Estimates, from a fitted model

Columns: ML-estimated band-gap energy [electronvolts]; ML-estimated bulk modulus [GPa]; ML-estimated highest phonon frequency [cm⁻¹]; ML-estimated melting temperature T_m [K]
Zn0.96Sr0.04F2, 8.1 97 519 1189
Zn$_{1.25}$Cu$_{1.6}$Sn$_{0.98}$Pt$_{0.96}$Se$_{3.04}$ (I-4), 1.1 72 241 1090
CaZn2TeO6, 3.7 134 726 1780
CsI$_{0.96}$Br$_{0.04}$, 6.0 12.6 67.9 886
Sb$_2$Te$_{2.88}$S$_{0.12}$, 0.33 35.5 182 831
In5S6Sr, 1.9 43.1 305 1179
Fe$_{0.9}$Ni$_{0.1}$S, 0.53 76 380 1333
CdNa$_2$SiS$_4$, 3.3 36.2 545 1158
Ge$_7$H$_8$SN$_6$O$_2$, 3.2 25.2 2326 676
KLaS$_{1.96}$Se$_{0.04}$, 3.7 40.1 244 1747
Cd$_{0.52}$Mn$_{0.48}$Al$_2$Se$_4$, 3.0 43.7 393 1342
Ca$_2$Y$_{0.3}$Cr$_{1.7}$O$_5$, 2.6 147 736 2137
CuIn$_3$Li$_2$O$_6$ (C2/c), 2.6 124 670 1640
InRbO$_2$, 3.6 97 493 1717
H$_6$SnB$_2$S, 3.9 13.2 2592 495
Li$_2$IrO$_6$Te, 1.2 110 789 1237
Ba$_3$LaY$_{0.92}$Nd$_{0.08}$S$_6$, 2.8 53 331 1880
Pd$_5$Rb$_6$I$_{18}$Cl$_4$, 1.3 12.4 259 579
Fe$_{12}$Al$_{10}$Ba$_8$O$_{41}$, 2.8 98 885 1817
Ba2Ca0.95Eu0.05Al2As4, 1.0 46.5 371 1691
Sn$_4$S$_9$, 2.2 29.0 348 1006
Co$_{0.01}$Cu$_{0.99}$F$_2$, 3.8 77 560 1050
Zr$_5$Rb$_4$O$_{12}$ (P-3m1), 4.9 109 731 2067
SiNF, 6.9 69 1019 1295